Surrogate-model predictions

Fm-3m Cu(111) on Pna21 MgSiN2(100) | ML-predicted r2SCAN+rVV10 (remark: this method failed a lab check: work of separation) | work of separation 1.8 J/m²
Cu3Sn(100) (Pmmn)/Ti2GaC(0001) (P6_3/mmc) | ML-predicted r2SCAN+rVV10 | work of separation 3.7 J/m²
NbAs(101) (I4_1md)/W(111) (Pm-3n) | ML-predicted r2SCAN+rVV10 | work of separation 4.7 J/m²
VN(100) (Fm-3m)/Nb3B4(001) (Immm) | ML-predicted r2SCAN+rVV10 | work of separation 3.1 J/m²
Sn(100) on TaN-ended TaN(11−21) (ε-TaN structure) | ML-predicted r2SCAN+rVV10 (remark: this method has passed no lab check, and failed one on pairs that react) | work of separation 2 J/m²
Pm-3m HoRh(110) on P3121 GaPO4(10-12) | ML-predicted r2SCAN+rVV10 (remark: this method failed a lab check: work of separation) | work of separation 2.7 J/m²
monazite-structured LaPO4(010)/Ca(111) interface | ML-predicted r2SCAN+rVV10 (remark: this method failed a lab check: a work of adhesion's change between two substrates) | work of separation 0.8 J/m²
Fm-3m Cu(111) on Fm-3m SnTe(100) | ML-predicted r2SCAN+rVV10 (remark: this method failed a lab check: work of separation) | work of separation 1.6 J/m²
SrMoO4(001) (I4_1/a)/Ca3Ti2O7(100) (Cmc2_1) | ML-predicted r2SCAN+rVV10 | work of separation 1.1 J/m²
Ta5B6(010) (Cmmm)/Sc3InN(100) (Pm-3m) | ML-predicted r2SCAN+rVV10 | work of separation 4.2 J/m²
R-3m PdCoO2(01-12) on C2/c LaNbO4(22-1) | ML-predicted r2SCAN+rVV10 (remark: this method failed a lab check: work of separation) | work of separation 1.3 J/m²
YPt2(110) (Fd-3m)/Zr(0001) (P6_3/mmc) | ML-predicted r2SCAN+rVV10 | work of separation 4.2 J/m²